Li2Zr4Ta2CN7 (#123) by ML-r²SCAN => estimated band-gap energy 0.00 eV
amorphous Al51Mg41B8 oxynitride with 19% N by ML-r2SCAN with HSE06's shift (remark: a learned potential made the glass; this method failed a lab check) => estimated Tauc band gap 4.40 eV
Ca3Sc4Mn3O15 (#61) by ML-r²SCAN => estimated band-gap energy 1.90 eV
BaCu2BS4 (I-42m) by ML-r²SCAN => plasma energy 1.97 eV
NbReTe2 in bilayer form by ML-r2SCAN+rVV10 (remark: this method failed a lab check) => ideal work of separation 0.367 J/m2
SnSe (#225) by ML-r2SCAN+rVV10 => shear elastic modulus 33.5 GPa
a-Si0.97Mg0.03O1.313N0.438 by ML-r²SCAN (remark: a learned potential made the glass) => estimated band gap (tail states included) 3.81 eV
Ti2FeRe2Sb4O20 (#4) by ML-r2SCAN+U (remark: without LO-TO splitting) => top zone-centre optical mode 869 cm^-1
VN(100) grown on InN(10-10) by ML-r2SCAN+rVV10 (remark: this method failed a lab check) => work of separation W_sep 1.60 J/m2
NbAs(001)/Gd2Ti2O7(110) Schottky contact by ML-r2SCAN+rVV10 with HSE06 band edges (remark: this method failed a lab check; 4f levels left out) => electron barrier height 0.65 eV
Rh3GaAs2 (P21/m) by ML-HSE06 => estimated band-gap energy 0.00 eV
Na4SeSCl8 (100) surface (#8) by ML-r2SCAN+rVV10 => E_surf 0.20 J/m2